Ga2SeS [Pnma]; ML-HSE06; electronic dielectric constant 6.73
rhombohedral HfO16Se4Ti [R-3m]; ML-HSE06; electronic dielectric constant 3.11
rhombohedral O14S2Ti4V2W [R-3m]; ML-r2SCAN and r2SCAN+rVV10; electronic dielectric constant 6.30
orthorhombic CaH8La2 [Immm]; ML-HSE06; electronic dielectric constant 5.63
tetragonal H5Na3S6Si2 [P-421c]; ML-r2SCAN; ε_∞ (r2SCAN) 3.47
Zn2NiMn3O8 [C2/m]; ML-r2SCAN+U and HSE06; electronic dielectric constant 5.13
monoclinic AlBaF6Li [P21/c]; ML-HSE06; electronic dielectric constant 2.08
triclinic BeGaO3 [P-1]; ML-HSE06; electronic dielectric constant 3.13
tetragonal GdLiS9Sr4Zn3 [I4/mmm]; ML-r2SCAN; ε_∞ (r2SCAN) 5.27
Mg4Ru2O9 [P-3c1]; ML-r2SCAN; electronic dielectric constant 5.37
NaHg2O2Cl [P6222]; ML-HSE06; electronic dielectric constant 3.80
BS [R-3m]; ML-HSE06; electronic dielectric constant 5.83